Machine-learning estimates, not calculations

| formula | space group | system | functional | result |
|---|---|---|---|---|
| 4H-SiC | P63mc | F on C's site next to S on C's site | surrogate HSE06 | E_b (positive = bound) for F_{C}^{•} + S_{C}^{•} -> (F_{C}-S_{C})^{••} 0.89 eV |
| monoclinic hafnium oxide | P2_1/c, no. 14 | fluorine interstitial neighboring carbon on the hafnium site (F_{i}–C_{Hf}) | ML-estimated HSE06 | E_b (positive = bound) for C_{Hf}^{×} + F_{i}^{×} -> (C_{Hf}-F_{i})^{×} 1.22 eV |
| c-silicon | - | substitutional selenium impurity neighboring a substitutional gallium impurity (Se_{Si}–Ga_{Si}) | ML-HSE06 | E_b (positive = bound) for Ga_{Si}′ + Se_{Si}^{••} -> (Ga_{Si}-Se_{Si})^{•} 1.41 eV |
| monoclinic ZrO2 | P21/c | I on O's site next to Mg on Zr's site | ML-predicted HSE06 | E_b (positive = bound) for Fermi level at the host's own trapped hole's level 1.77 eV |
| sapphire (alumina) | - | tungsten on the aluminum site neighboring sulfur on the oxygen site (W_{Al}–S_{O}) | surrogate HSE06 | E_b (positive = bound) for S_{O}^{×} + W_{Al}^{••} -> (S_{O}-W_{Al})^{••} 0.6 eV |